Source of all values: a machine-learned model estimating the named method's output, not calculations or measurements. Some random noise has been added.

For the incremental binding energy (separate cluster and interstitial minus the combined complex, all neutral) for the Al interstitial bound to a vacancy decorated with two As on adjacent substitutional sites in Ge, the ML-estimated HSE06 value is 4.8 eV.
The ML-estimated HSE06 number for the pair binding energy (neutral charge states, negative if unbound) of Ge containing an extra Pd atom between lattice sites and the Ag interstitial as nearest neighbours is 0.8 eV.
As for a single Mo atom replacing Al next to the C_i defect in Al2O3 (C2/m), the binding energy (energy released when two neutral defects form a neutral pair) with ML-estimated HSE06 comes out at 2.8 eV.
Estimated interfacial segregation energy for Bi substituting for Si placed at the Pd-on-Si(110) interface (remark: an idealized interface) (ML-estimated r2SCAN): -2.1 eV.
Turning to a defect pair in CeO2 with Cu occupying one Ce site next to the V_Ce defect (remark: all defects neutral), the ML-estimated HSE06 defect-defect binding energy amounts to about 0.10 eV.
ML-estimated HSE06 puts the complex binding energy (sum of the two neutral formation energies minus that of the neutral pair) for the Ag-on-Si substitution paired with the Pt_i defect at nearest-neighbour distance in SiGe, ordered as zinc blende (the real alloy is random) at 1.42 eV.
The ML-estimated HSE06 number for the binding energy (drop in energy from two distant neutral defects to one neutral pair) of the nearest-neighbour configuration of Cd on the Ge sublattice and As at a site normally held by Si in SiGe, ordered as zinc blende (the real alloy is random) is 1.66 eV.
Using ML-estimated r2SCAN, we find that the work of separation (relaxed separated slabs minus the joined interface, per unit area, with the impurity on its preferred side) for the Rh(111)/Ni2B(101) (CuAl2 structure) junction incorporating a sheet density of 1.3e15 Cl atoms per cm² (remark: not checked against measurements) is 1.5 J/m².
Our ML-estimated HSE06 estimate of the complex binding energy (sum of the two neutral formation energies minus that of the neutral pair) for germanium with substitutional La sitting right next to one Pd atom in an interstitial position is about 2.1 eV.
